The numbers that follow are not calculations or measurements: all are machine-learned estimates of what the specified method would give. Some random noise has been added.

We consider a pair made of an aluminum substitutional and a zinc substitutional in diamond cubic elemental silicon, for which the ML-HSE06 E$_{b}$ for neutral pair from neutral constituents (positive if bound) is 0.24 eV.
For the separation energy per unit area (after relaxation, impurity kept on the side that minimizes the energy) for V(110) in contact with La2SiO5(-101) across an interface containing 1/4 ML of Cr (remark: not checked against measurements), the ML-r²SCAN value is about 0.73 J m-2.
ML-HSE06 | an O–Te defect pair (Oᵢ–Te(O)) in InGaZnO₄ (P2/m, #10, ordered alloy phase) | association energy for neutral pair from neutral constituents (> 0 is attractive) | about 0.6 eV
Density functional theory with ML-HSE06 puts the association energy (> 0 is attractive) for neutral pair from neutral constituents for an oxygen vacancy neighboring a vanadium-on-silicon substitution in sinoite (Si2N2O) at 1.2 eV.
